All values below are estimates from a machine-learned model of what the named method would give, not calculations or measurements. Some random noise has been added.

Within ML-HSE06, the neutral binding energy (referenced to the two isolated neutral defects, positive if pairing is favoured) for Sb at a site normally held by Ge immediately neighbouring a single F interstitial in SiGe comes to about 1.5 eV.
Method: ML-r2SCAN; property: relaxed work of separation (cost per unit area of detaching the film, with the impurity on the more favourable face); structure: W(110) on MoN(10-11) (δ-MoN structure) with Ti at a coverage of 1/4 ML trapped beneath the film (remark: not checked against measurements); value: about 3.9 J/m².
The predicted neutral-state binding energy for BN (F-43m) containing one P atom in place of a host N atom and interstitial Ni as nearest neighbours, using ML-HSE06, is about 1.46 eV.
For Sn(100) on β-gallia-type Ga2O3(100) with 8.1e14 atoms/cm² of N between them (remark: not checked against measurements), the relaxed separation work at the ML-r2SCAN level of theory is about 0.48 J/m².
In the ML-r2SCAN description of one Li atom in an interstitial position at the interface between Sn and Si(001) (remark: an idealized interface), the best-site segregation energy (interface minus semiconductor interior) is about -0.5 eV.
The ML-HSE06 number for the defect-defect binding energy of the Te_S substitutional defect and interstitial Pt on neighbouring sites in ZnS (remark: all defects neutral) is 0.01 eV.
With the ML-HSE06 functional, the pairing energy (isolated neutral defects minus neutral pair, positive if bound) for a defect pair in monolayer MoSe2 with Cl at a site normally held by Se next to the Te-on-Se substitution works out to about 0.7 eV.
For the segregation energy of the S interstitial at the interface that Si(110) forms with ErSi (remark: an idealized interface), ML-r2SCAN yields -3.01 eV.
When a film of Cr(110) on NaTaO3(001) (orthorhombic perovskite structure) with 4.7 N atoms per square nanometre at the interface (remark: this method failed a lab check: a work of adhesion's change between two substrates) is treated with ML-r2SCAN+rVV10, the film-substrate work of separation (including relaxation, with the impurity remaining on the surface where it is more stable) is about 1.5 J/m².
Turning to a complex of the P_O substitutional defect and a single Re atom replacing Ce at nearest-neighbour separation in fluorite CeO2 (remark: all defects neutral), the ML-HSE06 binding energy amounts to 2.20 eV.
For the neutral binding energy (referenced to the two isolated neutral defects, positive if pairing is favoured) for Se on the F sublattice immediately neighbouring F at an interstitial site in fluorite CaF2, the ML-HSE06 value is 1.6 eV.
Here the pairwise binding energy for the 1NN complex of one Ta atom in an interstitial position with B at a site normally held by Ge in SiGe (F-43m) (remark: all defects neutral) is given by ML-HSE06 as 0.9 eV.
Applied to the Pd_i defect immediately neighbouring Se substituting for N in bulk hexagonal BN (remark: all defects neutral), ML-HSE06 gives the defect-pair binding energy as 1.9 eV.
For a complex of one B atom in an interstitial position and a single W interstitial at nearest-neighbour separation in CdTe, the binding energy (drop in energy from two distant neutral defects to one neutral pair) at the ML-HSE06 level of theory is about 3.85 eV.
